Properties predicted by machine learning (not calculations):

crystal & symmetry & theory & predicted smallest direct band-gap energy E$_{g}$,dir [eV] \\
\hline
CuSnO3 & C2/m & ML-r2SCAN+rVV10 & 1.17 \\
ordered Mo$_{0.25}$W$_{0.75}$Se$_{0.5}$S$_{1.5}$ & No. 187 & ML-GW (G₀W₀@r2SCAN) & 1.40 \\
Ge7 Mg12 Sr2 & No. 174 & ML-HSE06 hybrid DFT & 0.46 \\
Ga1 I2 Na1 & No. 123 & ML-r2SCAN+rVV10 & 1.52 \\
Ga2 Ir1 O5 & No. 87 & ML-HSE06 hybrid DFT & 1.38 \\
Rb2MgPu3O12 & R-3m & ML-r2SCAN meta-GGA & 0.96 \\
Lu1 O19 Sb7 & No. 188 & ML-HSE06 hybrid DFT & 3.16 \\
Ca2 O5 W1 & No. 14 & ML-HSE06 hybrid DFT & 4.42 \\
Ir2 La3 O9 Ta1 & No. 6 & ML-r2SCAN+U & 1.68 \\
Hf4 Mn3 O12 Pb1 & No. 204 & ML-r2SCAN meta-GGA & 1.20 \\
Ca6As2PN & P21/c & ML-r2SCAN+rVV10 & 1.54 \\
ordered Cs$_{0.5}$Li$_{0.5}$AsH$_{4}$ & No. 148 & ML-r2SCAN meta-GGA & 3.99 \\
ordered Ba$_{0.0625}$Sr$_{0.75}$Ca$_{0.1875}$O & No. 2 & ML-r2SCAN+U & 3.67 \\
Al1 Na1 Se2 & No. 122 & ML-HSE06 hybrid DFT & 3.77 \\
MgU3Mn3GaO16 & P-1 & ML-HSE06 hybrid DFT & 2.38 \\
Ac3 Ir1 O7 & No. 63 & ML-r2SCAN meta-GGA & 0.34 \\